# A fitted model's guesses for possibly hypothetical materials

GaZr2Te4 [P2/m, No. 10] | ML-GGA-PBEsol | intrinsic resistivity at 300 K 94 μΩ cm
Cu6NiPd3Pt2 [I4/mmm, No. 139] | ML-r²SCAN | intrinsic resistivity at 300 K 5 μΩ cm
Ca5HfMgNiP2 [R3m, No. 160] | ML-r²SCAN | intrinsic resistivity at 300 K 51 μΩ cm
CaCu8Ni5 [I4/mmm] | ML-r²SCAN | intrinsic resistivity at 300 K 8 μΩ cm
Mg2NiIr [P4/mmm, No. 123] | ML-r²SCAN | intrinsic resistivity at 300 K 5 μΩ cm
Pr5Bi4Te [I4/m, No. 87] | ML-r²SCAN | intrinsic resistivity at 300 K 28 μΩ cm
LuSn2Bi4Au2C2 [Amm2] | ML-r²SCAN | intrinsic resistivity at 300 K 46 μΩ cm
Y4GeMo3 [Pmm2, No. 25] | ML-r²SCAN | intrinsic resistivity at 300 K 95 μΩ cm
Ir4Si5 [P2_1/m, No. 11] | ML-r²SCAN | intrinsic resistivity at 300 K 29 μΩ cm
Y2RuAl4Ge2 [I4/mmm, No. 139] | ML-r²SCAN | intrinsic resistivity at 300 K 38 μΩ cm
Sc4In2C [I4/mmm] | ML-GGA-PBEsol | intrinsic resistivity at 300 K 61 μΩ cm
HfZr6CdBi3Rh [F-43m, No. 216] | ML-r²SCAN | intrinsic resistivity at 300 K 105 μΩ cm
Cu3V4S8 [Cm, No. 8] | ML-GGA-PBEsol | intrinsic resistivity at 300 K 203 μΩ cm
Ag12Zn3Ga [P4/mmm, No. 123] | ML-r²SCAN | intrinsic resistivity at 300 K 6 μΩ cm
ordered TiGe0.5Si1.5 [C2, No. 5] | ML-r²SCAN | intrinsic resistivity at 300 K 15 μΩ cm
MgRh4Ag2Ge [P4/mmm, No. 123] | ML-r²SCAN | intrinsic resistivity at 300 K 10 μΩ cm
Ti6TaAl5 [Cmmm, No. 65] | ML-r²SCAN | intrinsic resistivity at 300 K 83 μΩ cm
YBeSi [R-3m, No. 166] | ML-r²SCAN | intrinsic resistivity at 300 K 19 μΩ cm
La2IrPd [P21/m] | ML-r²SCAN | intrinsic resistivity at 300 K 24 μΩ cm
HfMgSn3 [I4mm] | ML-PBEsol with spin–orbit coupling | intrinsic resistivity at 300 K 29 μΩ cm
YAlZn2 [Fm-3m, No. 225] | ML-r²SCAN | intrinsic resistivity at 300 K 16 μΩ cm
ZrZn3 [Pm-3m, No. 221] | ML-r²SCAN | intrinsic resistivity at 300 K 22 μΩ cm
Ca2YAu3 [Cmmm, No. 65] | ML-r²SCAN | intrinsic resistivity at 300 K 20 μΩ cm
LaSc4As5 [I4/m, No. 87] | ML-PBEsol with spin–orbit coupling | intrinsic resistivity at 300 K 25 μΩ cm
ZrTi2VB8 [Fmmm, No. 69] | ML-GGA-PBEsol | intrinsic resistivity at 300 K 8 μΩ cm
Sr3Mn2Si2 [Immm] | ML-r²SCAN | intrinsic resistivity at 300 K 120 μΩ cm
Li2YZn8Cu [P-62m] | ML-r²SCAN | intrinsic resistivity at 300 K 18 μΩ cm
Bi5Sb7 [Cm, No. 8] | ML-PBEsol with spin–orbit coupling | intrinsic resistivity at 300 K 66 μΩ cm
Nb5Cu4Si2As4Pd14 [C2, No. 5] | ML-r²SCAN | intrinsic resistivity at 300 K 76 μΩ cm
Co2CuNi3Mo2 [P6mm, No. 183] | ML-r²SCAN | intrinsic resistivity at 300 K 41 μΩ cm
CoNi3In8 [Pm-3m, No. 221] | ML-r²SCAN | intrinsic resistivity at 300 K 8 μΩ cm
Nd3Zn4In2Ge2 [Immm, No. 71] | ML-GGA-PBEsol | intrinsic resistivity at 300 K 35 μΩ cm